Within ML-r2SCAN, Zr4MoAu3 in Pm is found to have a T_lum (film thickness 10 nm) of 22.1 %.
DyRh3Ge2 in P6/mmm was studied in ML-r2SCAN, where its T_lum (film thickness 10 nm) equals 27.2 %.
Within ML-r2SCAN, AuY4S8 in F-43m is found to have a T_lum (film thickness 10 nm) of 84.1 %.
AuCaZn in I4mm was studied in ML-r2SCAN, where its T_lum (film thickness 10 nm) equals 33.5 %.
La2Mn2PdSi in P4mm was studied in ML-r2SCAN, where its T_lum (film thickness 10 nm) equals 25.1 %.
Cu2InPdTe4 in I-42m was studied in ML-r²SCAN+rVV10, where its T_lum (film thickness 10 nm) equals 67.6 %.
Er2Ni3B6 in Cmmm was studied in ML-r2SCAN, where its T_lum (film thickness 10 nm) equals 27.2 %.
Within ML-r²SCAN+rVV10, Sr2Rh3CuBi4 in P-4m2 is found to have a T_lum (film thickness 10 nm) of 46.9 %.
MnAuGa in P63/mmc was studied in ML-r2SCAN, where its T_lum (film thickness 10 nm) equals 20.4 %.
Within ML-r²SCAN+U, InPtO4 in I41md is found to have a T_lum (film thickness 10 nm) of 78.7 %.
Within ML-r2SCAN, Sr2NbGa3NiAu7 in P-4m2 is found to have a T_lum (film thickness 10 nm) of 26.7 %.
Ta3Nb2Mo in P21/m was studied in ML-r2SCAN, where its T_lum (film thickness 10 nm) equals 23.1 %.